Output of a DFT surrogate (not simulated directly):

We ran ML-r2SCAN meta-GGA on Ba2 Li3 Sr3 V2 Zn5 (space group I4$_{1}$md) and found that its ρλ product along the best axis is 28 ×10⁻¹⁶ Ω m². When Fe2NiPt (space group Pmmm) is calculated with ML-r2SCAN meta-GGA, the ρλ product along the best axis is 7 ×10⁻¹⁶ Ω m². We ran ML-r2SCAN meta-GGA on Al2 Ga2 Ru1 Sc1 Ti2 (space group P4/mbm) and found that its ρλ product along the best axis is 18 ×10⁻¹⁶ Ω m². When Au2 U1 (space group Cmcm) is calculated with ML-r2SCAN meta-GGA, the ρλ product along the best axis is 25 ×10⁻¹⁶ Ω m². We ran ML-r2SCAN meta-GGA on ScIr2B2 (space group Fddd) and found that its ρλ product along the best axis is 11 ×10⁻¹⁶ Ω m². When Mg2ZnAu4Al (space group R-3m) is calculated with ML-r2SCAN meta-GGA, the ρλ product along the best axis is 10 ×10⁻¹⁶ Ω m². When Co1 Cu1 Ni6 (space group P4/mmm) is calculated with ML-r2SCAN meta-GGA, the ρλ product along the best axis is 7 ×10⁻¹⁶ Ω m². When Ga4 La1 Ni2 Sr1 (space group Amm2) is calculated with ML-r2SCAN meta-GGA, the ρλ product along the best axis is 13 ×10⁻¹⁶ Ω m².